Approximate values from a learned model for materials that may not exist (not simulated directly).

ML-DFT-r2SCAN run on rhombohedral Ta13FeTc3W2 (space group R3m) finished: DOS at E_F = 0.53 per eV per atom
ML-DFT-r2SCAN run on rhombohedral Y2Zr4Sc6Si4B (space group R-3) finished: DOS at E_F = 0.7 per eV per atom
ML-DFT-r2SCAN run on monoclinic La4Be4CoGe8Ru3 (space group Pm) finished: DOS at E_F = 0.37 per eV per atom
ML-DFT-r2SCAN run on orthorhombic Ce2La3Zn5 (space group Ibam) finished: DOS at E_F = 1.0 per eV per atom
ML-DFT-r2SCAN run on hexagonal U6Nb3Cr3Co16Ni10 (space group P-62m) finished: DOS at E_F = 0.8 per eV per atom
ML-DFT-r2SCAN run on U3VBi5 (space group P63/mcm) finished: DOS at E_F = 0.61 per eV per atom
ML-DFT-r2SCAN run on monoclinic BeAg3Te5Pd7Se3 (space group Cm) finished: DOS at E_F = 0.45 per eV per atom
ML-DFT-r2SCAN run on monoclinic RaGeIr3O8 (space group Pm) finished: DOS at E_F = 0.27 per eV per atom
ML-DFT-r2SCAN run on hexagonal Mn3Ru3SiP2 (space group P-62m) finished: DOS at E_F = 0.29 per eV per atom
ML-DFT-r2SCAN run on cubic Cd3Pd13 (space group I-43m) finished: DOS at E_F = 1.0 per eV per atom
ML-DFT-r2SCAN run on monoclinic Pu6B3Te (space group P2_1/m) finished: DOS at E_F = 0.9 per eV per atom
ML-DFT-r2SCAN run on triclinic YNi4Au7 (space group P-1) finished: DOS at E_F = 0.53 per eV per atom